# Predictions of a model fitted to DFT

Calculations on MnS5SnSr (P-1) with ML-HSE06 yield an estimated electronic band gap of 0.87 eV. With ML-HSE06, we obtain for SrCa2Hf2PdO8 (P42nm) an estimated electronic band gap of 2.75 eV. With ML-HSE06, we obtain for Nb15MoO43F7 (C2) an estimated electronic band gap of 2.60 eV. Calculations on AsF12Zn6 (R-3) with ML-HSE06 yield an estimated electronic band gap of 0.34 eV. Calculations on Cd2NbO7Sb (P4122) with ML-HSE06 yield an estimated electronic band gap of 3.59 eV. Calculations on Hf2N4Si (Pca21) with ML-HSE06 yield an estimated electronic band gap of 1.95 eV. With ML-HSE06, we obtain for Cr2Te4V (C2/m) an estimated electronic band gap of 0.00 eV. With ML-G0W0 with spin-orbit coupling, we obtain for As4Ga2In2SeZn (Cm) an estimated electronic band gap of 0.87 eV. With ML-HSE06, we obtain for Li3OSb (P21) an estimated electronic band gap of 1.08 eV. With ML-HSE06, we obtain for BeMg3Se4 (I-42m) an estimated electronic band gap of 3.81 eV. Calculations on Lu2SnTe (Cmcm) with ML-HSE06 yield an estimated electronic band gap of 0.00 eV. With ML-HSE06, we obtain for Mn12Se2S21 (P3) an estimated electronic band gap of 0.00 eV. Calculations on Sn2TeS (Pm) with ML-HSE06 yield an estimated electronic band gap of 0.16 eV. Calculations on Ga10S4Se3Te3 (P321) with ML-HSE06 yield an estimated electronic band gap of 1.61 eV. Calculations on TlV2B4Mo3O20 (C2) with ML-HSE06 yield an estimated electronic band gap of 2.14 eV. With ML-HSE06, we obtain for AlO8P2Tl (R-3) an estimated electronic band gap of 3.79 eV. With ML-HSE06, we obtain for Ca24CrRu5O36 (P-3) an estimated electronic band gap of 1.23 eV. Calculations on C16H18As4S2 (I-4c2) with ML-HSE06 yield an estimated electronic band gap of 3.60 eV. With ML-HSE06, we obtain for GaO3Sc (R-3) an estimated electronic band gap of 6.19 eV. With ML-HSE06, we obtain for Cd4HgSe4Te2Zn (C2) an estimated electronic band gap of 1.25 eV. With ML-GW (G₀W₀@r2SCAN), we obtain for Cu2PbTe2 (Pnma) an estimated electronic band gap of 0.59 eV. Calculations on CeCu2Se2 (P-3m1) with ML-HSE06 yield an estimated electronic band gap of 1.72 eV. With ML-HSE06, we obtain for Ag2MnSe4Sn (Pmn21) an estimated electronic band gap of 1.12 eV. Calculations on GeS16Si7 (P21/c) with ML-HSE06 yield an estimated electronic band gap of 3.41 eV.